Formula; Space group; Case; Method; Remark; Result
orthorhombic barium metaniobate; Pbam; platinum replacing oxygen (Pt(O)); ML-DD-RSH-CAM; further charges may be stable; donor level (1+/0) above Ev 3.7 eV
amorphous silicon tantalum oxynitride (Ta/(Si+Ta) = 0.29, N/(N+O) = 0.38); -; -; ML-r²SCAN; a learned potential made the glass; ΔEf -2.1 eV atom⁻¹